Compound; Method; Remark; ΦBn [eV]
CuAl on top of GaP (100); ML-r2SCAN with HSE06 band edges; this method failed a lab check; 1.18
LaNi3 on diamond(001); ML-r2SCAN with HSE06 band edges; this method failed a lab check; 4.19
La3Se4 on O-terminated diamond(001); ML-r2SCAN with HSE06 band edges; this method failed a lab check; 3.18
Zr2Cu on top of InGaP2 (001); ML-r2SCAN with HSE06 band edges; this method failed a lab check; 0.67
V5Si3 on top of GaSb (110); ML-r2SCAN with HSE06 band edges; this method failed a lab check; 0.29
Co2Si on GaN(10-10); ML-r2SCAN with HSE06 band edges; this method failed a lab check; 1.03
YGe on 6H-SiC(000-1); ML-r2SCAN with HSE06 band edges; this method failed a lab check; 2.03
Ti2Ga3 on top of AlN (0001); ML-r2SCAN with HSE06 band edges; this method failed a lab check; 2.59
RhO2 on top of Si (100); ML-r2SCAN with HSE06 band edges; this method failed a lab check; 0.61
Au2Pb on top of SiGe (110); ML-r2SCAN with HSE06 band edges; this method failed a lab check; 0.85
Mg on top of ZnO (000-1); ML-r2SCAN with HSE06 band edges; this method failed a lab check; -0.20
OsB2 on top of ZnO (000-1); ML-r2SCAN with HSE06 band edges; this method failed a lab check; -0.02
YRh on InAlP2(110); ML-r2SCAN with HSE06 band edges; this method failed a lab check; 0.90
TiNi3 on top of Si (111), with segregated P; ML-r2SCAN with HSE06 band edges; this method failed a lab check; 0.46
HfRh on AlN(10-10); ML-r2SCAN with HSE06 band edges; this method failed a lab check; 2.60
La3S4 on top of Si (111), with segregated As; ML-r2SCAN with HSE06 band edges; this method failed a lab check; 0.22